formula	method	remark	electron injection barrier [eV]
Pm-3m HfRu(111) on Pmn21 AgCd2GaS4(110)	ML-r2SCAN+rVV10 with HSE06 band edges	this method failed a lab check	0.33
P4/mmm NbRu(111)/I4mm BaSrTi2O6(100) [perovskite (110)] Schottky contact	ML-r2SCAN+rVV10 with HSE06 band edges	this method failed a lab check	0.11
P4/mmm PdHg(110)/C2/c BiO2(100) Schottky contact	ML-r2SCAN+rVV10 with HSE06 band edges	this method failed a lab check	0.37
Fddd TiSi2(001)/P-3m1 ZrSe2(0001) Schottky contact, lattice match 2	ML-r2SCAN+rVV10 with HSE06 band edges	this method failed a lab check	0.15
P6/mmm NbB2(10-11) on P31c Si3N4(10-10)	ML-r2SCAN+rVV10 with HSE06 band edges	this method failed a lab check	4.02
P-3m1 Sb2Te(0001) on P42/mnm GeO2(110), fit 3	ML-r2SCAN+rVV10 with HSE06 band edges	this method failed a lab check	0.13
P4/mmm TiAl(110)/P-4m2 HgCdTe2(100) [zincblende (110)] Schottky contact	ML-r2SCAN+rVV10 with HSE06 band edges	this method failed a lab check	-0.44
P4/mmm CuAu(001)/Immm RbO(011) Schottky contact	ML-r2SCAN+rVV10 with HSE06 band edges	this method failed a lab check	2.66